A fitted model's guesses for real and hypothetical materials (not first-principles results).

When SrMgZnF6 (space group P21/c) is calculated with ML-r2SCAN+rVV10, the predicted E_gap is 6.03 eV.